ML estimates for real and hypothetical materials

With ML-r²SCAN+U, we obtain for Ba2PtUO6 in Fm-3m, cubic (at 300 K) a kL (no isotope scattering) of 4.3 W/m-K.
Calculations on MnPtO4 in Imma, orthorhombic with ML-r²SCAN+U yield a rigidity modulus of 73 GPa.